Estimates, from a fitted model

Table. ML-estimated enthalpy of formation ΔH_f [eV/atom].
Ba$_3$Sb$_2$ (#206) | -1.2
BaMg(SiS$_3$)$_2$ (#15) | -1.4
AlBO | -1.7
CuI$_2$ | -0.23
Sc4Al12Pd | -0.53
ZrF | -2.4
Cl$_4$CsIn | -1.7
InBr$_4$ | -0.9
CaO$_2$ (#139) | -2.2
Na2Ag3Br5 | -1.0
Gd$_{0.64}$La$_{0.36}$AlO$_3$ | -3.7
Bi$_2$S$_{1.41}$Te$_{1.59}$ | -0.24
SrBi$_2$Te$_4$ | -0.63
Ni$_2$LuGa | -0.55
CsNNa$_2$ | 0.11
Gd$_{0.97}$La$_{0.03}$S$_{1.007}$O$_{0.015}$ | -2.3